Estimates for ideal, clean interfaces

F-43m NiMnSb(110) on Pna21 BiInO3(100) was studied in ML-predicted r2SCAN+rVV10 (remark: this method failed a lab check: work of separation), where its work of separation equals 2 J/m². Within ML-predicted r2SCAN+rVV10, P6/mmm MgB2(10-11) on Pnnm PtGe2(101) is found to have a work of separation of 2.4 J/m². RbCaF3(100) on ZnTe(110) was studied in ML-predicted r2SCAN+rVV10, where its work of separation equals 0.3 J/m². P21/m In6S7(101) on Pm-3m SrTiO3(110) was studied in ML-predicted r2SCAN+rVV10, where its work of separation equals 0.6 J/m². Within ML-predicted r2SCAN+rVV10, CuS(0001) on CuAlS2(101) (remark: this method failed a lab check: work of separation) is found to have a work of separation of 0.7 J/m². Within ML-predicted r2SCAN+rVV10, P63/mmc AlTi4N3(0001) on P212121 GeF2(101) (remark: this method failed a lab check: work of separation) is found to have a work of separation of 2.6 J/m². Within ML-predicted r2SCAN+rVV10, P4/mmm CoPt(001) on P42/nmc ZrO2(101) (remark: this method failed a lab check: work of separation) is found to have a work of separation of 1.8 J/m². Within ML-predicted r2SCAN+rVV10, CoGe2(110) on Ta(110) is found to have a work of separation of 4.6 J/m².